Values estimated by a neural network for real and hypothetical materials (not first-principles results).

We ran ML-r2SCAN with HSE06 band edges on Te on As's site in PtSi3As2 (P1) (remark: further charges may be stable) and found that its (+/0) level relative to the valence band maximum is 0.73 eV.
We ran ML-r2SCAN with HSE06 band edges on interstitial H in Ga7As3O18 (P21/c) (in the growth that favours it most) (remark: further charges may be stable) and found that its E_form (EF at midgap) is -0.23 eV.
When the interface between MgAu and Ge (001) is calculated with ML-r2SCAN with HSE06 band edges (remark: this method failed a lab check), the n-SBH is 0.55 eV.
When Fd-3m TiW (100) [bcc (100)] deposited on Cmcm CaSO4 (010) is calculated with ML-r2SCAN+rVV10 (remark: this method failed a lab check), the work per unit area to separate the interface into two free surfaces is 0.67 J m-2.
We ran ML-r2SCAN+rVV10 on HgLa2Ba2S6 (Cc) and found that its bulk modulus K is 50.4 GPa.
When the (30-1) face of YAgLi2Br6 (C2) is calculated with ML-r2SCAN+rVV10, the E_surf is 0.28 J m-2.
When a nitrogen atom occupying a sulfur lattice site in beryllium monosulfide (F-43m) (in the growth that favours it most) is calculated with ML-r2SCAN with HSE06 band edges (remark: further charges may be stable), the E_form (EF at midgap) is 1.12 eV.
When a neutral oxygen vacancy in TiFeLaBaO6 (P4/mmm) (O-rich) is calculated with ML-r2SCAN+U, the defect formation enthalpy ΔHf is 4.30 eV.
When Sr-doped Cu at 450 K is calculated with ML-DFT-r2SCAN, the free energy of grain boundary segregation is -1.99 eV.
When Au6AgNa2 (I4/mmm) is calculated with ML-DFT-r2SCAN, the enthalpy of formation is -0.20 eV per atom.
When the P6_3/mmc NiSb (10-10)/Fm-3m SrO (100) interface, coincidence cell 2 is calculated with ML-r2SCAN+rVV10 with HSE06 band edges (remark: this method failed a lab check), the n-SBH is 3.45 eV.
When TcTi3TaLi8P8N (P-3m1) is calculated with ML-DFT-r2SCAN, the bulk modulus K is 91 GPa.